{"formula": "Sn2GaGe", "sg": "No. 122", "xc": "ML-r2SCAN+rVV10", "interband ε2 (1.5 eV)": 8.8}